Approximate values from a learned model for materials that may not exist (not first-principles results)

Calculations on ordered Ba0.5Ca0.5TiO3 (Pmc21) (300 K) with ML-DFT-r2SCAN yield a phonon thermal conductivity of the isotopically pure crystal of 3.03 W/(m K).

Calculations on UScBa2O6 (Fm-3m) with ML-r2SCAN+U yield an estimated bandgap energy of 2.82 eV.